ML-r2SCAN+rVV10 predicts that ML SnS/TiC(100) has an unrelaxed work of adhesion of 0.7 J m⁻².

ML-r2SCAN+rVV10 gives ML MoSe₂/Td-WTe₂ an unrelaxed work of adhesion of 0.3 J m⁻².

ML-r2SCAN+rVV10 gives ML HfSe₂/Mg(101̄0) an unrelaxed work of adhesion of 0.6 J m⁻².

ML-r2SCAN+rVV10 gives ML BiOI/ZrSiS an unrelaxed work of adhesion of 0.3 J m⁻².

ML-r2SCAN+rVV10 gives ML h-BN/Ni(100) an unrelaxed work of adhesion of 0.8 J m⁻².

ML-r2SCAN+rVV10 predicts that monolayer WSSe (Se side down) on NiAl(110) has an unrelaxed work of adhesion of 0.5 J m⁻².

ML-r2SCAN+rVV10 predicts that ML SnSe/Au(110) has an unrelaxed work of adhesion of 1.1 J m⁻².

ML-r2SCAN+rVV10 gives ML GaTe/VS₂ an unrelaxed work of adhesion of 0.3 J m⁻².

ML-r2SCAN+rVV10 predicts that ML PdSe₂/Al(100) has an unrelaxed work of adhesion of 3.7 J m⁻².

ML-r2SCAN+rVV10 predicts that ML BiOCl/TaC(100) has an unrelaxed work of adhesion of 0.5 J m⁻².

ML-r2SCAN+rVV10 predicts that monolayer ZrS2 on NbS2 has an unrelaxed work of adhesion of 0.3 J m⁻².

ML-r2SCAN+rVV10 predicts that monolayer MoTe2 on Ag(110) has an unrelaxed work of adhesion of 0.8 J m⁻².

ML-r2SCAN+rVV10 predicts that ML MoS₂/CoSi₂(111) has an unrelaxed work of adhesion of 0.4 J m⁻².

ML-r2SCAN+rVV10 gives ML SnO/graphite an unrelaxed work of adhesion of 0.2 J m⁻².

ML-r2SCAN+rVV10 gives ML MoS₂/Sb(0001) an unrelaxed work of adhesion of 0.3 J m⁻².

ML-r2SCAN+rVV10 gives monolayer PtTe2 on ZrSiTe an unrelaxed work of adhesion of 0.3 J m⁻².